Values estimated by a neural network for materials that may not exist (not calculations).

Formula & Space group & Theory & Interband ε2 at 0.5 eV \\
\hline
InMgSr2 & P4/mmm & ML-r²SCAN & 67 \\
Cu2RhRu3Y6 & P4mm & ML-r²SCAN & 66 \\
Ru3RhSn4 & P-3m1 & ML-r²SCAN & 37.7 \\
LaSn6Zn2 & P4/mmm & ML-r²SCAN & 144 \\
Zr6Ge5 & Ibam & ML-r²SCAN & 54 \\
Ag26Ba2CuGa4Pd7 & P3m1 & ML-r²SCAN & 121 \\
Ni5Sc2Si3Sn20 & P-6m2 & ML-r²SCAN & 123 \\
Al8Au3 & C2/m & ML-r²SCAN & 83 \\
BGe2Rh3 & P4/mmm & ML-r²SCAN & 35.6 \\
Al4CoRh5 & P3m1 & ML-r²SCAN & 33.5 \\
TiCrPt4 & C2/m & ML-r2SCAN+rVV10 & 59 \\
As3BiGe2Rh12S6 & Cm & ML-r2SCAN+rVV10 & 35.0 \\
Ni7Ru2Y3 & R-3m & ML-r²SCAN & 100 \\
Au4LaMg2Zr & P4/mmm & ML-r²SCAN & 73 \\
AuBa2Ge3Pt4 & P-4m2 & ML-r²SCAN & 62 \\
C3N3NiSr3 & P63/m & ML-r²SCAN & 1.21 \\
CrCu3Pd4 & P4/mmm & ML-r²SCAN & 70 \\
Y16Nb2In2Co3Sn & Pm & ML-r²SCAN & 53 \\
BaSrPd4Sn2 & P-6m2 & ML-r²SCAN & 16.5 \\
Hf2ReV3 & P63/mmc & ML-r²SCAN & 77 \\
Fe9Co6Ge8B12Mo5 & Pmmn & ML-r²SCAN & 55 \\
Ba5GaPd2 & I4/mcm & ML-r²SCAN & 48 \\
Mg6Mn9ScTi2 & Cmcm & ML-r²SCAN & 65 \\
Ga12La4Li & Im-3m & ML-r²SCAN & 97 \\
AlIr2NiZn2Zr3 & Amm2 & ML-r²SCAN & 93 \\
Ge3La2PPt4 & P-4m2 & ML-r²SCAN & 58 \\
AgLaPd & P-6m2 & ML-r²SCAN & 47 \\
C2MgN2Zn3Zr8 & P-4 & ML-r²SCAN & 48 \\
Al4Cu13Y6 & Im-3m & ML-r²SCAN & 98 \\
NiPPt & Pmn21 & ML-r²SCAN & 47 \\
AlAsBa2Ga & P21/m & ML-r2SCAN+rVV10 & 9.0 \\
Au4InIr6Ru3Y10 & P-6m2 & ML-r²SCAN & 73 \\